{"compound": "Zn2GaAsS2", "space_group": "Cmc21", "system": "Zn and As on each other's sites, charge: 0", "method": "ML-r²SCAN+rVV10", "energy required to interchange two atoms on nearby lattice sites [eV]": 3.39}
{"compound": "SrNb2Si4O14", "space_group": "Pc, monoclinic", "system": "Nb/Sr site exchange, charge: 0", "method": "ML-r²SCAN", "energy required to interchange two atoms on nearby lattice sites [eV]": 5.33}
{"compound": "trirutile-type NiTa2O6", "system": "Ni/Ta site exchange, charge: 0", "method": "ML-r²SCAN+U", "energy required to interchange two atoms on nearby lattice sites [eV]": 0.88}
{"compound": "barium magnesium niobium oxide (Ba3MgNb2O9)", "space_group": "P-3m1, trigonal", "system": "Nb/Mg site exchange, charge: 0", "method": "ML-r²SCAN", "energy required to interchange two atoms on nearby lattice sites [eV]": 1.58}
{"compound": "zinc copper selenide (Zn2CuSe3)", "space_group": "P42/mmc, tetragonal", "system": "Cu/Se site exchange, charge: 0", "method": "ML-r²SCAN", "energy required to interchange two atoms on nearby lattice sites [eV]": 2.38}
{"compound": "calcium gallium carbide (CaGa2C2)", "space_group": "P-3m1, trigonal", "system": "Ga/Ca site exchange, charge: 0", "method": "ML-r²SCAN", "energy required to interchange two atoms on nearby lattice sites [eV]": 4.55}
{"compound": "Si3IrSe8", "space_group": "P4/m, tetragonal", "system": "Ir/Si site exchange, charge: 0", "method": "ML-r²SCAN", "energy required to interchange two atoms on nearby lattice sites [eV]": 2.20}
{"compound": "barium zirconium oxide (Ba2Zr7O16)", "space_group": "R-3, rhombohedral", "system": "Ba/Zr site exchange, charge: 0", "method": "ML-r²SCAN", "energy required to interchange two atoms on nearby lattice sites [eV]": 3.60}
{"compound": "mercury cadmium sulfide (HgCdS2)", "space_group": "R3m, rhombohedral", "system": "Cd/Hg site exchange, charge: 0", "method": "ML-r²SCAN+rVV10", "energy required to interchange two atoms on nearby lattice sites [eV]": -0.04}
{"compound": "In2SiO5", "space_group": "Cmc21", "system": "In and Si on each other's sites, charge: 0", "method": "ML-r²SCAN", "energy required to interchange two atoms on nearby lattice sites [eV]": 2.87}
{"compound": "lanthanum zirconium germanide (LaZrGe)", "space_group": "I4/mmm, tetragonal", "system": "La/Zr site exchange, charge: 0", "method": "ML-r²SCAN", "energy required to interchange two atoms on nearby lattice sites [eV]": 1.36}
{"compound": "Sc2CoAsP4Rh8", "space_group": "Cm, monoclinic", "system": "Rh/Sc site exchange, charge: 0", "method": "ML-r²SCAN", "energy required to interchange two atoms on nearby lattice sites [eV]": 2.12}
{"compound": "La6GeTe5", "space_group": "P-3m1, trigonal", "system": "Te/Ge site exchange, charge: 0", "method": "ML-r²SCAN", "energy required to interchange two atoms on nearby lattice sites [eV]": 0.31}
{"compound": "chromium iridium nitride (Cr3IrN)", "space_group": "Pm-3m, cubic", "system": "Cr/Ir site exchange, charge: 0", "method": "ML-r²SCAN", "energy required to interchange two atoms on nearby lattice sites [eV]": 2.08}
{"compound": "GeS", "space_group": "Pnma", "system": "Ge and S on each other's sites, charge: 0", "method": "ML-r²SCAN+rVV10", "energy required to interchange two atoms on nearby lattice sites [eV]": 2.82}
{"compound": "lanthanum nickel phosphide (LaNi4P3)", "space_group": "P4/nmm, tetragonal", "system": "Ni/La site exchange, charge: 0", "method": "ML-r²SCAN", "energy required to interchange two atoms on nearby lattice sites [eV]": 5.06}
{"compound": "manganese nickel arsenide (MnNi6As)", "space_group": "P4/mmm, tetragonal", "system": "As/Ni site exchange, charge: 0", "method": "ML-r²SCAN+rVV10", "energy required to interchange two atoms on nearby lattice sites [eV]": 1.64}
{"compound": "AgInTeS", "space_group": "Cc, monoclinic", "system": "Ag/In site exchange, charge: 0", "method": "ML-r²SCAN+rVV10", "energy required to interchange two atoms on nearby lattice sites [eV]": 1.05}
{"compound": "lead niobium oxide (Pb3Nb4O13)", "space_group": "R3m, rhombohedral", "system": "Pb/Nb site exchange, charge: 0", "method": "ML-r²SCAN", "energy required to interchange two atoms on nearby lattice sites [eV]": 2.07}
{"compound": "intermetallic Sr3Ag2Cu9", "space_group": "Cmm2, orthorhombic", "system": "Ag/Cu site exchange, charge: 0", "method": "ML-r²SCAN", "energy required to interchange two atoms on nearby lattice sites [eV]": -0.11}
{"compound": "Tl2ZnSiS4", "space_group": "Pmn21", "system": "Tl and Zn on each other's sites, charge: 0", "method": "ML-r²SCAN", "energy required to interchange two atoms on nearby lattice sites [eV]": 1.12}
{"compound": "intermetallic Ag4Zn3Al", "space_group": "P4/mmm, tetragonal", "system": "Ag/Al site exchange, charge: 0", "method": "ML-r²SCAN", "energy required to interchange two atoms on nearby lattice sites [eV]": 0.01}
{"compound": "intermetallic YPdIn", "space_group": "P-62m, hexagonal", "system": "In/Pd site exchange, charge: 0", "method": "ML-r²SCAN", "energy required to interchange two atoms on nearby lattice sites [eV]": 1.13}
{"compound": "magnesium platinum oxide (Mg4PtO6)", "space_group": "R-3c, rhombohedral", "system": "Mg/Pt site exchange, charge: 0", "method": "ML-r²SCAN", "energy required to interchange two atoms on nearby lattice sites [eV]": 2.17}
{"compound": "hafnium titanium oxide (Hf7TiO16)", "space_group": "P1, triclinic", "system": "Hf/Ti site exchange, charge: 0", "method": "ML-r²SCAN", "energy required to interchange two atoms on nearby lattice sites [eV]": -0.18}
{"compound": "K3NbO3S", "space_group": "P21/m, monoclinic", "system": "S/Nb site exchange, charge: 0", "method": "ML-r²SCAN", "energy required to interchange two atoms on nearby lattice sites [eV]": 5.78}
{"compound": "yttrium nickel germanide (Y3Ni4Ge4)", "space_group": "Immm, orthorhombic", "system": "Ge/Ni site exchange, charge: 0", "method": "ML-r²SCAN", "energy required to interchange two atoms on nearby lattice sites [eV]": 1.32}
{"compound": "dysprosium indium carbide (Dy3InC)", "space_group": "Pm-3m, cubic", "system": "In/Dy site exchange, charge: 0", "method": "ML-r²SCAN", "energy required to interchange two atoms on nearby lattice sites [eV]": 5.55}
{"compound": "lanthanum manganese oxide (La4Mn3O12)", "space_group": "P21/c, monoclinic", "system": "La/Mn site exchange, charge: 0", "method": "ML-r²SCAN", "energy required to interchange two atoms on nearby lattice sites [eV]": 4.55}
{"compound": "Y4Zr2Ti3", "space_group": "Pnma", "system": "Zr and Ti on each other's sites, charge: 0", "method": "ML-r²SCAN", "energy required to interchange two atoms on nearby lattice sites [eV]": 0.12}
{"compound": "intermetallic FeMn7", "space_group": "P-6m2, hexagonal", "system": "Fe/Mn site exchange, charge: 0", "method": "ML-r²SCAN", "energy required to interchange two atoms on nearby lattice sites [eV]": -0.27}
{"compound": "calcium palladium arsenide (CaPdAs)", "space_group": "Fm-3m, cubic", "system": "As/Pd site exchange, charge: 0", "method": "ML-r²SCAN", "energy required to interchange two atoms on nearby lattice sites [eV]": 1.66}